# Machine-learning estimates for real and hypothetical materials

* NaLa4CrS6O2 (space group P4/mmm), (101) surface, from the bulk band edges: ML-HSE ionization potential 5.27 eV
* tetragonal In₃Pt₁₂V (space group P4/mmm, No. 123), Pt vacancy diffusion, path: the easiest: ML-r2SCAN on a learned potential's paths activation energy for migration 1.52 eV
* triclinic Ni₃Cd₆CrAlO₁₂ (space group P1, No. 1): ML-HSE estimated band-gap energy 1.81 eV
* triclinic CsSb₂S₄ (space group P-1, No. 2): ML-r²SCAN (remark: without LO-TO splitting) top zone-centre optical mode 402 cm⁻¹
* glassy WScOx (W:Sc = 90:10): ML-r2SCAN+rVV10 (remark: a learned potential made the glass) mass density (ρ) 5.27 g/cc
* glassy PbAlLaOx (Pb:Al:La = 52:34:14): ML-r2SCAN+rVV10 (remark: a learned potential made the glass) elastic modulus (E) 47.8 GPa
* glassy Sb–Te–Se (40 at.% Sb, 9 at.% Te and 51 at.% Se): ML-r2SCAN+rVV10 (remark: a learned potential made the glass) mass density (ρ) 5.32 g/cc
* glassy As–Sb–Se (8 at.% As, 7 at.% Sb and 85 at.% Se): ML-HSE (remark: a learned potential made the glass) estimated gap without tail states 1.94 eV
* Fm-3m PbTe(100) on Pnma BaCO3(001): ML-r2SCAN+rVV10 (remark: this method failed a lab check) interface separation energy 0.36 J/m²
* glassy TaNbHfTiOx (Ta:Nb:Hf:Ti = 43:23:18:16): ML-r2SCAN+rVV10 (remark: a learned potential made the glass) energy of formation ΔEf -3.13 eV per atom
* MgIrGa2 (space group Fm-3m), (111) surface: ML-RPBE H adsorption energy (RPBE) -0.15 eV
* ScNb3C3 (space group P1), neutral C vacancy, C-rich: ML-r²SCAN formation energy E_f 1.78 eV
* tetragonal Ti₂BaP₂O (space group P4/mmm, No. 123), (103) surface plane: ML-LDA surface energy 1.14 J/m²
* Au3Se5 (space group I4/m), (100) surface: ML-r²SCAN CO adsorption energy (r2SCAN) -0.25 eV
* monoclinic HgLi₂SiTe₄ (space group C2, No. 5), (100) surface plane: ML-r2SCAN+rVV10 surface energy 0.34 J/m²
* Ga₀.₆₂₅In₀.₃₇₅As–Ga₀.₉₃₇₅Al₀.₀₆₂₅Sb heterointerface (substrate: In₀.₈₁₂₅Al₀.₁₈₇₅As(001)): ML-HSE06 + SOC (remark: this method failed a lab check) conduction band offset of Al₀.₀₆₂₅Ga₀.₉₃₇₅Sb with respect to In₀.₃₇₅Ga₀.₆₂₅As 0.90 eV
* amorphous Si73Sb13Al9W5 oxide: ML-r2SCAN+rVV10 (remark: a learned potential made the glass) elastic modulus (E) 63 GPa
* monoclinic CaAlMnF₆ (space group C2, No. 5): ML-r2SCAN+U bulk modulus B 73 GPa
* hexagonal ZnSrOS (space group P6₃mc, No. 186): ML-r²SCAN estimated band-gap energy 3.14 eV
* orthorhombic Ga₁₂Li₈SrBa₃ (space group Cmcm, No. 63): ML-r²SCAN estimated band-gap energy 0.00 eV
* Cd₀.₄₃₇₅Zn₀.₅₆₂₅Se–Mg₀.₁₈₇₅Cd₀.₈₁₂₅Se heterointerface (substrate: Zn₀.₅Cd₀.₅Te(001)): ML-HSE06 + SOC (remark: this method failed a lab check) valence band offset of Zn₀.₅₆₂₅Cd₀.₄₃₇₅Se with respect to Cd₀.₈₁₂₅Mg₀.₁₈₇₅Se 0.28 eV
* glassy SiSrOx (Si:Sr = 89:11): an ML model of a learned potential mass density (ρ) 2.45 g/cc
* TiBi (space group P63/mmc): ML-GGA-PBEsol electrical resistivity at 300 K 68 uOhm cm
* tetragonal Mg₅Te₃Se₂ (space group I-4m2, No. 119), (116) surface plane, from the bulk band edges: ML-r2SCAN+rVV10 ionization potential 6.04 eV